Estimated by a model fitted to DFT

## bcc Cr (100) grown on tetragonal Ba2SnO4 (001)
ML-r2SCAN+rVV10 results
remark: this method failed a lab check: work of separation
work of separation: 0.94 J/m²

## rhombohedral BaGeF6 (01-12) grown on cubic YN (100)
ML-r2SCAN+rVV10 results
work of separation: 0.71 J/m²

## Fm-3m TiN(100) on Fdd2 Sr3As4(110)
ML-r2SCAN+rVV10 results
remark: this method failed a lab check: work of separation
work of separation: 0.77 J/m²

## Pm-3n Nb3Sn(111) on Pm-3n Nb3Te(111)
ML-r2SCAN+rVV10 results
work of separation: 4.48 J/m²

## rhombohedral Sb (0001) grown on hexagonal Nb3Te4 (10-10)
ML-r2SCAN+rVV10 results
work of separation: 0.72 J/m²

## orthorhombic Ni3B (011) grown on orthorhombic Nb2C (100)
ML-r2SCAN+rVV10 results
work of separation: 4.45 J/m²

## tetragonal CoPt (001) grown on tetragonal Mo5Si3 (100)
ML-r2SCAN+rVV10 results
work of separation: 4.87 J/m²

## P63/mmc Zn(0001) on F-43m InSb(111)A
ML-r2SCAN+rVV10 results
remark: this method failed a lab check: work of separation
work of separation: 0.7 J/m²

## P42/mnm TaO2(100) on P4/mmm NbRu(101)
ML-r2SCAN+rVV10 results
work of separation: 2.27 J/m²

## orthorhombic Nb2C (100) grown on cubic ZrIr3 (100)
ML-r2SCAN+rVV10 results
work of separation: 4.64 J/m²

## hexagonal Pd2Ge (10-10) grown on C15 MgCu2 (100)
ML-r2SCAN+rVV10 results
work of separation: 2.85 J/m²

## CrB-type NiB (111) grown on orthorhombic VB (010)
ML-r2SCAN+rVV10 results
work of separation: 4.78 J/m²

## tetragonal SrS2 (100) grown on rhombohedral Ba3Nb2O8 (01-12)
ML-r2SCAN+rVV10 results
work of separation: 1.15 J/m²

## orthorhombic TiGe2 (001) grown on tetragonal Ti3Ge (110)
ML-r2SCAN+rVV10 results
work of separation: 3.15 J/m²

## Fm-3m YSe(100) on P63/mmc RhTe(10-10)
ML-r2SCAN+rVV10 results
work of separation: 1.39 J/m²

## trigonal Ag2F (10-10) grown on cubic TiN (100)
ML-r2SCAN+rVV10 results
work of separation: 2.04 J/m²